Machine-learning estimates, not calculations

[ML-estimated r²SCAN+rVV10] Mg (0001) on top of BaHCl (101) (remark: this method failed a lab check: work of separation): work of separation W_sep = 0.3 J/m^2
[ML-estimated r²SCAN+rVV10] cubic HfO₂ (111) on top of La₂O₂Te (101): work of separation W_sep = 0.7 J/m^2
[ML-estimated r²SCAN+rVV10] CoGa (111) on top of NbAs₂ (201̄): work of separation W_sep = 3 J/m^2
[ML-estimated r²SCAN+rVV10] Sc(0001) on ReO3(110) (rhenium trioxide structure) (remark: this method has passed no lab check, and failed one on pairs that react): work of separation W_sep = 4.1 J/m^2
[ML-estimated r²SCAN+rVV10] Pm-3m LaCd(110) on P63/mmc MoS2(0001) (remark: this method failed a lab check: work of separation): work of separation W_sep = 1.2 J/m^2
[ML-estimated r²SCAN+rVV10] TiB (001) on top of Co₂AlSi₂ (112̄0): work of separation W_sep = 3.6 J/m^2
[ML-estimated r²SCAN+rVV10] Ru (0001) on top of Hf₂Si (211): work of separation W_sep = 4.8 J/m^2
[ML-estimated r²SCAN+rVV10] Ta₆S (100) on top of MoP (101̄1): work of separation W_sep = 3.7 J/m^2
[ML-estimated r²SCAN+rVV10] ScAl₃ (110) on top of cubic ZrO₂ (110) (remark: this method failed a lab check: work of separation): work of separation W_sep = 1.6 J/m^2
[ML-estimated r²SCAN+rVV10] TiO (201) on top of LaCu₂ (101̄1): work of separation W_sep = 2 J/m^2
[ML-estimated r²SCAN+rVV10] F-43m ZnS(111)A on Fm-3m CdF2(111): work of separation W_sep = 1 J/m^2
[ML-estimated r²SCAN+rVV10] HfN (100) on top of hexagonal MoS₂ (0001) (remark: this method failed a lab check: work of separation): work of separation W_sep = 1.2 J/m^2
[ML-estimated r²SCAN+rVV10] CoGe (100) on top of K₃Sb (101̄0) (remark: this method failed a lab check: work of separation): work of separation W_sep = 0.9 J/m^2
[ML-estimated r²SCAN+rVV10] PbI₂ (0001) on top of YCuS₂ (100): work of separation W_sep = 0.2 J/m^2
[ML-estimated r²SCAN+rVV10] P63mc InN(0001)A on P-3m1 CaZn2P2(0001): work of separation W_sep = 1.9 J/m^2
[ML-estimated r²SCAN+rVV10] MgO (110) covered by Al (111) (remark: this method failed a lab check: a work of adhesion's change between two substrates): work of separation W_sep = 1.9 J/m^2